{"formula": "Nb5Se2S2", "sg": "C2/m", "xc": "ML-r2SCAN", "B_0 [GPa]": 124}
{"formula": "VNi2Te2", "sg": "P4mm", "xc": "ML-r2SCAN+rVV10", "B_0 [GPa]": 54}
{"formula": "Ba4YSbPbCl13", "sg": "R-3m", "xc": "ML-r2SCAN+rVV10", "B_0 [GPa]": 29.8}
{"formula": "Al2Sr2GeO7", "sg": "P2_1", "xc": "ML-r2SCAN+D4", "B_0 [GPa]": 100}
{"formula": "Li11Mg2N5", "sg": "P63/mmc", "xc": "ML-r2SCAN", "B_0 [GPa]": 74}
{"formula": "Si2GaO", "sg": "P63/mmc", "xc": "ML-r2SCAN+rVV10", "B_0 [GPa]": 91}
{"formula": "Pd2Cu2RbCsF10", "sg": "C2/m", "xc": "ML-r2SCAN", "B_0 [GPa]": 41.0}
{"formula": "TiY2SrN4", "sg": "Cmcm", "xc": "ML-r2SCAN", "B_0 [GPa]": 132}
{"formula": "BiSrO2I", "sg": "Cmcm", "xc": "ML-r2SCAN", "B_0 [GPa]": 40.2}
{"formula": "ZnFeAgSiTe4", "sg": "I-4", "xc": "ML-r2SCAN", "B_0 [GPa]": 47.7}
{"formula": "MgBa2Rb6I12", "sg": "P-1", "xc": "ML-r2SCAN", "B_0 [GPa]": 11.2}
{"formula": "Hf2V5Ni3", "sg": "P4/mmm", "xc": "ML-r2SCAN", "B_0 [GPa]": 156}
{"formula": "CrSnF7", "sg": "P-1", "xc": "ML-r2SCAN+U", "B_0 [GPa]": 30.7}
{"formula": "InCoY", "sg": "C2/m", "xc": "ML-PBEsol", "B_0 [GPa]": 86}
{"formula": "TlLi2PS4", "sg": "I-42m", "xc": "ML-r2SCAN", "B_0 [GPa]": 29.6}
{"formula": "YSc4Ag5", "sg": "P4/mmm", "xc": "ML-r2SCAN", "B_0 [GPa]": 85}
{"formula": "Ga2CaAs2", "sg": "P2/m", "xc": "ML-r2SCAN+rVV10", "B_0 [GPa]": 61}
{"formula": "BaSr2Ag4", "sg": "Immm", "xc": "ML-r2SCAN", "B_0 [GPa]": 32.3}
{"formula": "PdRbSe2", "sg": "P-3m1", "xc": "ML-r2SCAN+rVV10", "B_0 [GPa]": 33.1}
{"formula": "Be4SiSn3P8", "sg": "P-1", "xc": "ML-r2SCAN", "B_0 [GPa]": 81}
{"formula": "Al6V3Zn3Fe4Pt4", "sg": "Pmc21", "xc": "ML-r2SCAN", "B_0 [GPa]": 145}
{"formula": "Co5Fe6Zn3Ti2B3", "sg": "P1", "xc": "ML-r2SCAN", "B_0 [GPa]": 171}
{"formula": "KNaTaWO6", "sg": "P4bm", "xc": "ML-r2SCAN", "B_0 [GPa]": 203}
{"formula": "NaLiCa2Mn2V4P6O24", "sg": "P1", "xc": "ML-r2SCAN+U", "B_0 [GPa]": 105}
{"formula": "V4Ag3Te8", "sg": "P-3m1", "xc": "ML-r2SCAN", "B_0 [GPa]": 55}
{"formula": "AgMg5LiSb4", "sg": "P2_1", "xc": "ML-r2SCAN", "B_0 [GPa]": 44.6}
{"formula": "Sr3Mn4Hg2As4", "sg": "P-3m1", "xc": "ML-r2SCAN", "B_0 [GPa]": 48.1}
{"formula": "CuRhHf4", "sg": "Cmmm", "xc": "ML-r2SCAN+rVV10", "B_0 [GPa]": 148}
{"formula": "Pt2Ru3Sc3P", "sg": "P-62m", "xc": "ML-r2SCAN", "B_0 [GPa]": 191}
{"formula": "SrLi2GeS4", "sg": "Pmna", "xc": "ML-r2SCAN", "B_0 [GPa]": 39.3}
{"formula": "Y2CaO5", "sg": "C2/m", "xc": "ML-r2SCAN", "B_0 [GPa]": 124}
{"formula": "CrGa4Ge", "sg": "C2/m", "xc": "ML-r2SCAN", "B_0 [GPa]": 66}